Estimated by a model fitted to DFT

InP [F-43m], vanadium migration by the interstitial mechanism, zinc-blende, charge +4
functional: ML-r2SCAN meta-GGA
migration barrier: 1.86 eV

zinc oxide [P6$_3$mc], vacancy-mediated Nb diffusion on the Zn sublattice, wurtzite, singly positive
functional: surrogate r2SCAN meta-GGA
migration barrier: 1.66 eV

lanthanum aluminate [R-3c], Cd$_{\mathrm{i}}$ migration, rhombohedral, doubly positive
functional: ML-r2SCAN meta-GGA
migration barrier: 1.21 eV

cuprous oxide [Pn-3m], Hf$_{\mathrm{i}}$ migration, cuprite, doubly positive
functional: ML-r2SCAN meta-GGA
migration barrier: 0.73 eV

zinc telluride [F-43m], interstitial vanadium diffusion, zinc-blende, net charge 0
functional: ML-r2SCAN meta-GGA
migration barrier: 1.01 eV

tantalum [Im-3m], vacancy-mediated Cd diffusion on the Ta sublattice, bcc
functional: surrogate r2SCAN meta-GGA
migration barrier: 1.02 eV

strontium titanate [I4/mcm], Re$_{\mathrm{i}}$ migration, tetragonal, triply positive
functional: estimated r2SCAN meta-GGA
migration barrier: 1.99 eV

silicon carbide [F-43m], Ti$_{\mathrm{i}}$ migration, 3C, net charge 0
functional: ML-estimated r2SCAN meta-GGA
migration barrier: 2.31 eV

yttrium oxyfluoride [R-3m], Cr$_{\mathrm{i}}$ migration, rhombohedral, triply positive
functional: estimated HSE06 hybrid DFT
migration barrier: 2.26 eV

titanium disilicide [Fddd], vacancy-mediated Ca diffusion on the Si sublattice, C54
functional: estimated r2SCAN meta-GGA
migration barrier: 1.69 eV

tin dioxide [P4$_2$/mnm], In$_{\mathrm{i}}$ migration, rutile, singly positive
functional: surrogate r2SCAN meta-GGA
migration barrier: 0.64 eV

lithium tantalate [R3c], vacancy-mediated N diffusion on the O sublattice, rhombohedral, singly negative
functional: ML-predicted HSE06 hybrid DFT
migration barrier: 3.38 eV

Al2O3 [R-3c], W migration by the vacancy mechanism, corundum, on Al's site, paired with a vacancy of Al, charge 0
functional: ML-estimated r2SCAN meta-GGA
migration barrier: 3.01 eV

NiSi [Pnma], H migration by the interstitial mechanism, orthorhombic
functional: ML-predicted r2SCAN meta-GGA
migration barrier: 0.57 eV

calcium fluoride [Fm-3m], interstitial vanadium diffusion, fluorite-type, doubly positive
functional: ML-estimated HSE06 hybrid DFT
migration barrier: 2.09 eV

tin monoxide [P4/nmm], C$_{\mathrm{i}}$ migration, tetragonal, net charge 0
functional: surrogate HSE06 hybrid DFT
migration barrier: 1.3 eV

indium oxide [Ia-3], vacancy-mediated Nb diffusion on the In sublattice, bixbyite, singly negative
functional: surrogate r2SCAN meta-GGA
migration barrier: 3.03 eV

aluminum arsenide [F-43m], interstitial vanadium diffusion, zinc-blende, doubly positive
functional: ML-r2SCAN meta-GGA
migration barrier: 1.68 eV

gallium antimonide [F-43m], vacancy-mediated Hf diffusion on the Ga sublattice, zinc-blende, doubly negative
functional: estimated HSE06 hybrid DFT
migration barrier: 1.99 eV

titanium dioxide [I4$_1$/amd], Zn$_{\mathrm{i}}$ migration, anatase, net charge 0
functional: surrogate r2SCAN meta-GGA
migration barrier: 0.8 eV

germanium dioxide [P3$_1$21], Sb$_{\mathrm{i}}$ migration, α-quartz, net charge +5
functional: ML-HSE06 hybrid DFT
migration barrier: 1.67 eV

boron arsenide [F-43m], Cu$_{\mathrm{i}}$ migration, zinc-blende, doubly positive
functional: ML-HSE06 hybrid DFT
migration barrier: 1.34 eV

zirconia [P2$_1$/c], Ni$_{\mathrm{i}}$ migration, monoclinic, singly positive
functional: ML-estimated r2SCAN meta-GGA
migration barrier: 2.49 eV

aluminum nitride [P6$_3$mc], Mn$_{\mathrm{i}}$ migration, wurtzite, singly positive
functional: estimated r2SCAN meta-GGA
migration barrier: 2.18 eV

zirconium nitride [Fm-3m], vacancy-mediated Nb diffusion on the N sublattice, rock-salt
functional: ML-estimated r2SCAN meta-GGA
migration barrier: 4.02 eV

yttrium oxide [Ia-3], vacancy-mediated As diffusion on the O sublattice, bixbyite, singly positive
functional: ML-estimated r2SCAN meta-GGA
migration barrier: 2.28 eV

yttrium fluoride [Pnma], Sn$_{\mathrm{i}}$ migration, orthorhombic, net charge 0
functional: ML-HSE06 hybrid DFT
migration barrier: 0.62 eV

tantalum nitride [P-6m2], vacancy-mediated I diffusion on the Ta sublattice, WC-type
functional: ML-estimated r2SCAN meta-GGA
migration barrier: 3.85 eV

disilicon dinitride oxide [Cmc2$_1$], Pd$_{\mathrm{i}}$ migration, orthorhombic, doubly positive
functional: ML-r2SCAN meta-GGA
migration barrier: 0.56 eV

gallium oxide [C2/m], Pt$_{\mathrm{i}}$ migration, β-phase, net charge +4
functional: estimated r2SCAN meta-GGA
migration barrier: 1.56 eV

ZnSe [F-43m], Sn migration by the vacancy mechanism, zinc-blende, on Zn's site, paired with a vacancy of Zn, charge 0
functional: surrogate r2SCAN meta-GGA
migration barrier: 1.66 eV

tungsten diselenide [P6$_3$/mmc], B$_{\mathrm{i}}$ migration, bulk 2H, singly negative
functional: surrogate HSE06 hybrid DFT
migration barrier: 1.27 eV